# Output of a DFT surrogate for materials that may not exist (not simulated directly)

Within ML-r2SCAN+U shifted to the HSE06 gap, BaTi3(BO3)4 (space group C2) is found to have a photon energy at which the direct absorption coefficient reaches 1 μm⁻¹ of 2.0 eV. C16V10F10KNO (space group P-1) was studied in ML-r2SCAN+rVV10 shifted to the HSE06 gap, where its photon energy at which the direct absorption coefficient reaches 1 μm⁻¹ equals 1.4 eV. AgReO4 (space group I41/a) was studied in ML-r2SCAN shifted to the HSE06 gap, where its photon energy at which the direct absorption coefficient reaches 1 μm⁻¹ equals 3.8 eV. NaBa2LaO6 (space group Fm-3m) was studied in ML-r2SCAN shifted to the HSE06 gap, where its photon energy at which the direct absorption coefficient reaches 1 μm⁻¹ equals 4.0 eV. Within ML-r2SCAN+rVV10 shifted to the HSE06 gap, Th2SbAsI2 (space group P3m1) is found to have a photon energy at which the direct absorption coefficient reaches 1 μm⁻¹ of 1.1 eV. Within ML-r2SCAN+U+rVV10 shifted to the HSE06 gap, ZnNpI6 (space group P-31m) is found to have a photon energy at which the direct absorption coefficient reaches 1 μm⁻¹ of 2.1 eV. LiLa(CO3)2 (space group C2/c) was studied in ML-r2SCAN shifted to the HSE06 gap, where its photon energy at which the direct absorption coefficient reaches 1 μm⁻¹ equals 6.9 eV. Within ML-r2SCAN shifted to the HSE06 gap, CsKZn2O3 (space group P21/m) is found to have a photon energy at which the direct absorption coefficient reaches 1 μm⁻¹ of 3.3 eV. Within ML-r2SCAN shifted to the HSE06 gap, KEuMo2O8 (space group I-4) is found to have a photon energy at which the direct absorption coefficient reaches 1 μm⁻¹ of 3.1 eV. Within ML-r2SCAN+rVV10 shifted to the HSE06 gap, Ca3MgF8 (space group R-3m) is found to have a photon energy at which the direct absorption coefficient reaches 1 μm⁻¹ of 9.3 eV. Li2PbCl4 (space group P2_1/m) was studied in ML-r2SCAN+U+rVV10 shifted to the HSE06 gap, where its photon energy at which the direct absorption coefficient reaches 1 μm⁻¹ equals 5.2 eV. Within ML-r2SCAN+rVV10 shifted to the HSE06 gap, C14O18Cl2P2Pt (space group P2_1/c) is found to have a photon energy at which the direct absorption coefficient reaches 1 μm⁻¹ of 3.3 eV.